Learned estimates of DFT results for known or invented materials:

Compound, Symmetry, Theory, Elastic stiffness constant C33 [GPa]
Au2SrSi, #194, ML-r2SCAN, 85
Rh3CSeN, C2, ML-r2SCAN, 278
Ta15Ba2O32, #148, ML-r2SCAN, 260
PdCu2S6, #160, ML-r2SCAN+rVV10, 119
ZnPdSr2, #11, ML-r2SCAN, 48
SnScSbO6, #102, ML-r2SCAN, 437
InZrIr2, #139, ML-r2SCAN, 316
LiBa3RuO6, R-3c, ML-r2SCAN, 176
Ca4Al3Pd3, P4/m, ML-r2SCAN, 95
Cu2O2F3, Cc, ML-r2SCAN+U, 110
Os2ZrSc, #123, ML-r2SCAN, 353
Y3N3Si, #44, ML-r2SCAN, 296
Ru5Ta4Pd, #65, ML-r2SCAN, 376
Mo2K2O7, #14, ML-r2SCAN, 62
Pd4Cu5Fe6Ba7, #8, ML-r2SCAN+rVV10, 61
Pt2Rh4Ce2B, #123, ML-r2SCAN, 296
CuSeF6, #2, ML-r2SCAN, 70
Zr2RhS4, #12, ML-r2SCAN, 173
Fe5(VO4)4, P-1, ML-r2SCAN+U, 219
C4H2CoSr2O5S, #4, ML-r2SCAN+rVV10, 87
Bi10Tm5H3O20F2, #2, ML-r2SCAN, 101
Ga12TiSc3, #99, ML-r2SCAN, 154
Ti3VIn2N2, P3m1, ML-r2SCAN, 266
TaSi2Sn6Mo2C, #189, ML-r2SCAN, 172